LaSr4InPd5 in P-6m2 | ML-r²SCAN | elastic modulus c<sub>11</sub> 79 GPa
ZnIn<sub>7</sub>As<sub>2</sub> in I4/mmm, #139 | ML-r²SCAN | elastic modulus c<sub>11</sub> 66 GPa
FeScSe3 in Ibam | ML-r2SCAN+rVV10 and r2SCAN | elastic modulus c<sub>11</sub> 68 GPa
Pd2NdAs2 in P4/nmm, No. 129 | ML-r²SCAN | elastic modulus c<sub>11</sub> 158 GPa
VCr14Mn in Cmmm | ML-r²SCAN | elastic modulus c<sub>11</sub> 262 GPa
AuZn<sub>2</sub>Sc<sub>2</sub>Ca<sub>3</sub>Sr<sub>2</sub> in R-3m, #166 | ML-r²SCAN | elastic modulus c<sub>11</sub> 52 GPa
TiV<sub>4</sub>Si<sub>3</sub>Au<sub>4</sub> in P4/nmm, #129 | ML-r²SCAN | elastic modulus c<sub>11</sub> 210 GPa
Rh<sub>3</sub>Co<sub>3</sub>Ga<sub>4</sub>Mn<sub>2</sub> in Fm-3m, #225 | ML-r²SCAN | elastic modulus c<sub>11</sub> 252 GPa
Ni3Zn2V(PO4)6 in P1 | ML-r2SCAN+U | elastic modulus c<sub>11</sub> 153 GPa
CoGa2Se4 in I-4 | ML-r2SCAN and PBEsol+U | elastic modulus c<sub>11</sub> 67 GPa
Nd<sub>2</sub>BaSe<sub>2</sub>S<sub>2</sub> in Pnma, #62 | ML-r²SCAN | elastic modulus c<sub>11</sub> 89 GPa
Nb<sub>2</sub>V in I4/mmm, #139 | ML-r²SCAN | elastic modulus c<sub>11</sub> 225 GPa
ZnSc<sub>4</sub>GeC<sub>2</sub> in P-6m2, #187 | ML-r²SCAN | elastic modulus c<sub>11</sub> 197 GPa
BiSnAc<sub>4</sub>Se<sub>2</sub> in P2/m, #10 | ML-r2SCAN+rVV10 | elastic modulus c<sub>11</sub> 94 GPa
ScHfNi2Al2 in P3m1 | ML-r²SCAN | elastic modulus c<sub>11</sub> 238 GPa
HgAg<sub>2</sub>PdMg<sub>4</sub> in R-3m, #166 | ML-r²SCAN | elastic modulus c<sub>11</sub> 135 GPa
GdTiRuO6 in P312 | ML-r²SCAN | elastic modulus c<sub>11</sub> 295 GPa
Ni<sub>4</sub>Sr<sub>3</sub>Ge<sub>4</sub> in I-43m, #217 | ML-r²SCAN | elastic modulus c<sub>11</sub> 143 GPa
Fe<sub>2</sub>Ag<sub>7</sub> in P-3m1, #164 | ML-r²SCAN | elastic modulus c<sub>11</sub> 170 GPa
CuZrSrSb<sub>4</sub> in Cmce, #64 | ML-r²SCAN | elastic modulus c<sub>11</sub> 108 GPa
Sc<sub>3</sub>C<sub>2</sub>N in I4/mmm, #139 | ML-r²SCAN | elastic modulus c<sub>11</sub> 331 GPa
CaSr<sub>3</sub>Ba<sub>12</sub> in P4/mmm, #123 | ML-r²SCAN | elastic modulus c<sub>11</sub> 16 GPa
Sc2Ir2Ag in P4/mbm | ML-r²SCAN | elastic modulus c<sub>11</sub> 209 GPa
Ir5Te6 in C2/m | ML-r²SCAN | elastic modulus c<sub>11</sub> 197 GPa